Estimates, from a fitted model

Columns: ML-estimated bulk modulus [GPa]; ML-estimated average atomic volume [Å³]; ML-estimated room-temperature thermal conductivity [W/(m K)]; ML-estimated Debye characteristic temperature [K]
magnesium manganese chromium oxide Mg₀.₇Mn₀.₃Cr₂O₄: 198, 10.4, 7.1, 612
Ni5B4Sb2O16: 171, 9.5, 5.9, 604
Y₂Ti₄CN₆: 218, 11.0, 14, 715
neodymium gallium oxide Nd₂Ga₄O₉: 164, 12.2, 6.6, 501
NdHO₂: 94, 12.2, 3.1, 362
intermetallic La₀.₀₄Y₀.₉₆: 40.8, 33, 12, 234
rubidium cesium oxide Rb₀.₀₁Cs₀.₉₉O₁.₈₇: 18.2, 25, 1.0, 137
SrSe0.4S0.6: 51, 28, 5.6, 294